Estimated by a model fitted to DFT

Calculations on vacancy-assisted Ni on Zn sites (with V_Zn) with charge -2 in ZnS (zinc-blende) with ML-estimated r2SCAN yield a kinetic barrier to long-range diffusion of 1.32 eV.
Calculations on Mo on interstitial sites [+4] in InP (zinc-blende) with ML-HSE06 yield a long-range migration barrier of 1.98 eV.
With ML-estimated DFT-HSE06, we obtain for a complex of a substitutional N impurity and vanadium in an interstitial position in cubic diamond (C) a pair binding energy for neutral pair from neutral constituents (positive = bound) of 3.8 eV.
Calculations on substitutional Ba on the Si site directly beside a single Cl atom replacing C in 4H-SiC with surrogate HSE06 yield a binding energy of the neutral pair of 4.7 eV.
With surrogate HSE06, we obtain for Al occupying one Zn site next to a single Zn interstitial in wurtzite ZnO a binding energy (Fermi level at the conduction band's bottom) of -0.68 eV.
Calculations on Be on Si's site next to Mn on Si's site in β-Si3N4 with estimated HSE06 (remark: shallow levels aren't counted) yield an energy of the -1/-2 transition above the valence band top of 2.44 eV.
With ML-predicted HSE06, we obtain for the first-neighbour pair formed by substitutional O on the Se site and the Ag_W substitutional defect in 2H-WSe2 a Fermi-level-dependent binding energy at the conduction band's bottom of 0.45 eV.
Calculations on a complex of an Au_Si substitution and a V_Ge vacancy in SiGe, ordered as zinc blende (the real alloy is random) with ML-predicted HSE06 (remark: shallow levels aren't counted) yield a transition level above valence band (-1/-2) of 0.78 eV.
Calculations on a nearest-neighbor pair of phosphorus substituting for hafnium and a K_Hf substitution in monoclinic HfO2 with ML-estimated HSE06 yield a binding energy, neutral complex from neutral partners of 4.9 eV.
With ML-estimated HSE06, we obtain for the N_O-Fe_i complex in quartz-type GeO2 a binding energy when E_F lies at the host's own trapped hole's level of -1.56 eV.
Calculations on Sr at a site normally held by Al next to one Y atom in place of a host La atom in rhombohedral perovskite LaAlO3 with ML-predicted HSE06 (remark: shallow levels aren't counted) yield a transition level above valence band (+3/+2) of 0.08 eV.
Calculations on the As-on-O substitution directly beside one F atom in place of a host O atom in tetragonal SrTiO3 (I4/mcm) with estimated HSE06 yield a binding energy of the pair in charge state 0 of 0.1 eV.
Calculations on a Ga atom occupying an O site paired with Ge in place of one In atom in cubic In2O3 with surrogate HSE06 yield an energy lowering upon pairing, Ga_O(+1) + Ge_In(+1) → Ga_O–Ge_In(+2) of 0.83 eV.
With ML-estimated HSE06, we obtain for the Cd_Si-H_i pair in zircon-type ZrSiO4 (remark: shallow levels aren't counted) a +2/+1 level relative to the VBM of 0.1 eV.
Calculations on Fe on the Zr sublattice directly beside the Zn_Zr substitutional defect in monoclinic ZrO2 with ML-HSE06 yield a binding energy for Fe_Zr(0) + Zn_Zr(0) → Fe_Zr–Zn_Zr(0) of 0.66 eV.
With ML-estimated HSE06, we obtain for a nearest-neighbor pair of a Na_i interstitial and interstitial F in quartz (SiO2) (P3221) a binding energy when E_F lies at the valence band's top of -0.63 eV.
Calculations on the F interstitial carrying total charge -1 in zinc-blende CdTe with ML-r2SCAN yield a migration energy of 0.92 eV.
With ML-estimated HSE06, we obtain for a complex of the Cl interstitial and substitutional Sn on the Al site at nearest-neighbour separation in α-Al2O3 (remark: shallow levels aren't counted) a transition level above valence band (+1/0) of 3.82 eV.
With ML-estimated HSE06, we obtain for As on F's site next to Ba on Ca's site in CaF2 (Fm-3m) (remark: shallow levels aren't counted) a +6/+4 thermodynamic level (from VBM) of 1.11 eV.
With estimated HSE06, we obtain for Mo on Y's site next to Si on Y's site in bixbyite Y2O3 a binding energy (positive if they attract) (between neutral defects) of 0.96 eV.
Calculations on the nearest-neighbour configuration of a single Ga interstitial and an extra Ga atom between lattice sites in β-Ga2O3 with ML-estimated HSE06 (remark: shallow levels aren't counted) yield a ε(+4/+2) above the valence band maximum of 3.08 eV.
Calculations on the Zr monovacancy adjacent to P on the Hf sublattice in HfZrO4 (Pc) (an ordered alloy) with ML-predicted HSE06 yield a binding energy for P_Hf(+1) + v_Zr(0) → P_Hf–v_Zr(+1) of 0.78 eV.
With estimated HSE06, we obtain for substitutional fluorine on the oxygen sublattice paired with substitutional hafnium on the magnesium sublattice in MgO (Fm-3m) (remark: shallow levels aren't counted) a +1/0 charge-state transition energy above the VBM of 6.2 eV.
Calculations on one Te atom in place of a host As atom immediately neighbouring B occupying one Al site in zinc-blende AlAs (F-43m) with estimated HSE06 yield a binding energy for B_Al(0) + Te_As(+1) → B_Al–Te_As(+1) of 0.11 eV.
Calculations on a substitutional Ag dopant paired with interstitial vanadium in Si with ML-DFT-HSE06 yield an E_bind (neutral defects, > 0 is attractive) of 2.04 eV.
With ML-predicted HSE06, we obtain for Zn at a Cu site paired with a missing Cu atom in cuprite Cu2O a binding energy at E_F = the valence band's top of 0.8 eV.
With ML-predicted HSE06, we obtain for the S_Ge-Li_i complex in germanium (remark: shallow levels aren't counted) a transition level above valence band (+1/-1) of 0.73 eV.
Calculations on the Al-on-Ga substitution adjacent to a single Sc atom replacing In in CuAu-type InGaAs2 (an ordered alloy) with ML-estimated HSE06 yield a binding energy for all-neutral constituents of -0.04 eV.
Calculations on a complex of Al occupying one Mo site and Fe occupying one Mo site at nearest-neighbour separation in 2H-MoS2 with ML-estimated HSE06 yield a binding energy (positive if they attract) (between neutral defects) of -0.05 eV.
With ML-estimated HSE06, we obtain for a complex of substitutional La on the Hf site and N on the O sublattice at nearest-neighbour separation in hafnon, HfSiO4 a binding energy at E_F = the conduction band's bottom of -0.7 eV.
With ML-estimated r2SCAN, we obtain for interstitial H in orthorhombic NiSi a hopping barrier for long-range diffusion of 0.43 eV.
Calculations on the W interstitial with charge +2 in TiO2 (P42/mnm) (rutile) with ML-predicted r2SCAN yield a long-range migration barrier of 1.82 eV.